Surrogate-model predictions

Zr5Te4 (110) deposited on YGe3 (010); estimated r2SCAN+rVV10; work of separation: 1.4 J/m²
Pm-3n Mo3Ga(100) on P63/m Nb3Te4(10-10); estimated r2SCAN+rVV10; work of separation: 2.33 J/m²
Nb2B3 (010) deposited on SrSnO3 (001); estimated r2SCAN+rVV10 (remark: this method failed a lab check: work of separation); work of separation: 3.17 J/m²
InSb (110) deposited on TlBr (110); estimated r2SCAN+rVV10; work of separation: 0.28 J/m²
Pnnm CrB4(101) on I4/mmm TaNi2(110); estimated r2SCAN+rVV10; work of separation: 4.61 J/m²
Ca (100) deposited on CaF2 (110); estimated r2SCAN+rVV10 (remark: this method failed a lab check: work of separation); work of separation: 0.61 J/m²
Nb3B2 (110) deposited on WN (0001); estimated r2SCAN+rVV10; work of separation: 6.25 J/m²
Fd-3m LaNi2(100) on Pm-3m ScRh3(110); estimated r2SCAN+rVV10; work of separation: 3.66 J/m²
TbZn (110) deposited on TiW (110) [bcc (110)]; estimated r2SCAN+rVV10; work of separation: 3.21 J/m²
Mo5Si3 (100) deposited on Al (111); estimated r2SCAN+rVV10; work of separation: 3.79 J/m²
LaS (100) deposited on Mo3B2 (201); estimated r2SCAN+rVV10; work of separation: 1.91 J/m²
V3B2 (201) deposited on Zr5Ge3 (10-10); estimated r2SCAN+rVV10; work of separation: 4.33 J/m²
Ni (100) deposited on InVO4 (011); estimated r2SCAN+rVV10 (remark: this method failed a lab check: work of separation); work of separation: 1.8 J/m²
CuInO2 (11-20) deposited on LiNbO2 (0001); estimated r2SCAN+rVV10; work of separation: 1.22 J/m²
monoclinic tungsten trioxide-structured WO3 (001) covered by Be (0001); estimated r2SCAN+rVV10 (remark: this method failed a lab check: a work of adhesion's change between two substrates); work of separation: 1.53 J/m²
Pm-3m Ti3AlC(110) on P-6m2 TaN(11-20); estimated r2SCAN+rVV10; work of separation: 4.99 J/m²
Ho (0001) deposited on BaZrO3 (100); estimated r2SCAN+rVV10 (remark: this method failed a lab check: work of separation); work of separation: 2.03 J/m²
TiSi2 (001) (C54 type) covered by Pt3Sn (111); estimated r2SCAN+rVV10 (remark: this method has passed no lab check, and failed one on pairs that react); work of separation: 3.69 J/m²
Pnma YFeO3(100) on Pna21 CdP2(100); estimated r2SCAN+rVV10; work of separation: 1.13 J/m²
P6/mmm FeSn(0001) on P6/mmm ZrB2(10-11); estimated r2SCAN+rVV10; work of separation: 3.91 J/m²
ZrTe3 (001) deposited on NdGa2 (10-12); estimated r2SCAN+rVV10; work of separation: 1.4 J/m²
P63/mmc NbSe2(0001) on I-42m Cu2HgSiTe4(001); estimated r2SCAN+rVV10 (remark: this method failed a lab check: work of separation); work of separation: 0.44 J/m²
Fm-3m Ag(110) on P63mc CdS(10-10); estimated r2SCAN+rVV10 (remark: this method failed a lab check: work of separation); work of separation: 1.01 J/m²
HfW2 (110) deposited on Ag2F (01-11); estimated r2SCAN+rVV10; work of separation: 3 J/m²
Cd (0001) deposited on TaGe2 (0001); estimated r2SCAN+rVV10; work of separation: 1.56 J/m²
orthorhombic perovskite-structured LaGaO3 (120) covered by AgMg (110); estimated r2SCAN+rVV10 (remark: this method failed a lab check: a work of adhesion's change between two substrates); work of separation: 1.27 J/m²
Si-terminated X1 oxyorthosilicate-structured La2SiO5 (010) covered by Os (0001); estimated r2SCAN+rVV10 (remark: this method failed a lab check: a work of adhesion's change between two substrates); work of separation: 1.14 J/m²
LaPb3 (110) deposited on LaZn5 (11-21); estimated r2SCAN+rVV10; work of separation: 1.65 J/m²
Ta2Se3 (10-1) deposited on YZn (110); estimated r2SCAN+rVV10; work of separation: 1.68 J/m²
Pd(001) on Al-ended Ti3AlC2(0001) (312 MAX structure); estimated r2SCAN+rVV10 (remark: this method has passed no lab check, and failed one on pairs that react); work of separation: 5.06 J/m²
FePt (001) deposited on AgTcO4 (112); estimated r2SCAN+rVV10 (remark: this method failed a lab check: work of separation); work of separation: 2.28 J/m²
ZrSi2 (021) deposited on Sb (0001); estimated r2SCAN+rVV10; work of separation: 0.75 J/m²